Task: estimate the ML-r2SCAN result for Ti2HfN (R3m).
Answer: percentage of solar radiation absorbed by an opaque slab 45.7 %

Task: estimate the ML-r2SCAN+rVV10 result for rhombohedral Ba₆Th₃U₃Te₁₆AsS (R-3m).
Answer: percentage of solar radiation absorbed by an opaque slab 73.9 %

Task: estimate the ML-r2SCAN result for trigonal Zr₈FeCu₄Si₇ (P-3m1).
Answer: percentage of solar radiation absorbed by an opaque slab 47.3 %

Q: What does ML-r2SCAN give for Ca10Zn3Ga2Ir15 (P2/m)?
A: The percentage of solar radiation absorbed by an opaque slab is 38.7 %.